Estimates, from a fitted model

For each compound: ML-estimated enthalpy of formation ΔH_f [eV/atom]; ML-estimated thermal expansion coefficient [10⁻⁶/K]
I5Ta, -0.47 31.1
LiFe0.2Ga0.8, -0.28 25.2
Pd2Ti (#70), -0.58 12.5
GaBrO, -1.71 16.1
Ni4C, 0.02 10.7
CIBr6, 0.05 35.5
Sc0.1446Fe2.2654Al0.35O4, -2.04 9.1
Ru2Ba, 0.17 11.1
LaNaRb2O6, -1.84 26.3
IrHgSe3, -0.33 9.5
Zn3Co2Si, -0.28 13.4
CoI3 (Pmmn), -0.26 29.6
Sn3Lu5, -0.75 12.3
K3YTe4Ag2, -1.07 23.4
Cs3NaNi3Br10, -1.34 32.1
phosphorus pentachloride (PCl5), -0.75 33.6
NbTa2K3Se9, -1.07 23.3
Pr6Fe23, -0.01 10.9
Li2TeW3O12, -2.07 14.5
Li5Al3F14 (P4/mnc), -3.65 21.0
Pr3B5O12 (#53), -3.26 9.4
BiS0.1Se0.9I, -0.36 22.3
GaVB, -0.45 9.3
arsenic trifluoride (AsF3), -2.19 36.2
WNaBrCl6, -1.12 32.7
CrPdS2, -0.68 10.4
AlV2, -0.19 8.5
Na2TiCl6, -1.93 30.7
MoRbO3 (#221), -2.09 9.8
Cs2Na0.2Li0.8LuCl6, -2.48 35.1
Ag4Pb (#194), 0.03 22.9
TlNbO4 (#62), -2.00 6.9